orthorhombic Sn4CaSe5 (Immm) / ML-r2SCAN+rVV10 / hole mass 0.120 m_e
monoclinic In3RbSe5 (P2/m) / ML-r2SCAN+rVV10 / hole mass 1.19 m_e
triclinic TcW12Sc7O48 (P1) / ML-DFT-r2SCAN / hole mass 28.7 m_e
orthorhombic Ni2Y2O5 (Pmc2_1) / ML-r2SCAN+U / hole mass 3.8 m_e
monoclinic Pb3SrF8 (C2/m) / ML-DFT-r2SCAN / hole mass 4.2 m_e
trigonal PbTlYSe4Br8 (P-31c) / ML-r2SCAN+rVV10 / hole mass 2.72 m_e
C18H24Tc6O6S2 (P-1) / ML-r2SCAN+rVV10 / hole mass 15.2 m_e
triclinic C10H7F2MnO2 (P-1) / ML-r2SCAN+rVV10 / hole mass 27.4 m_e
monoclinic Sc9Y4Nd3Te24 (P2_1/c) / ML-DFT-r2SCAN / hole mass 0.46 m_e
orthorhombic In2YSe4I (Pnma) / ML-r2SCAN+rVV10 / hole mass 1.26 m_e
Zr2TiTe3Se6O24 (P-1) / ML-r2SCAN+rVV10 / hole mass 4.8 m_e
triclinic WMo7Y4O30 (P-1) / ML-DFT-r2SCAN / hole mass 22.3 m_e
orthorhombic Hg3S2I2 (Imma) / ML-r2SCAN+rVV10 / hole mass 1.41 m_e
monoclinic Sn2Cu3MgY3S11 (Cc) / ML-DFT-r2SCAN / hole mass 1.99 m_e
monoclinic Mg3Se2O6Cl2 (C2/m) / ML-DFT-r2SCAN / hole mass 4.0 m_e
orthorhombic CdSrSiS4 (Ama2) / ML-r2SCAN+rVV10 / hole mass 1.31 m_e
monoclinic Sm2TeO6 (C2/c) / ML-DFT-r2SCAN / hole mass 3.00 m_e
monoclinic CdScO5As (C2/c) / ML-DFT-r2SCAN / hole mass 2.78 m_e
tetragonal ScInN2 (P4/mmm) / ML-DFT-r2SCAN / hole mass 0.48 m_e
orthorhombic CoMg14SrO16 (Pmmm) / ML-r2SCAN+U+rVV10 / hole mass 7.6 m_e
B3H8O6P2Os (P21/c) / ML-r2SCAN+rVV10 / hole mass 13.4 m_e
trigonal Cd5MgP2Cl6 (P-3m1) / ML-r2SCAN+rVV10 / hole mass 4.6 m_e
C16H16N2O10Zn (P1) / ML-r2SCAN+rVV10 / hole mass 11.1 m_e
triclinic Na4PO5H (P-1) / ML-DFT-r2SCAN / hole mass 20.3 m_e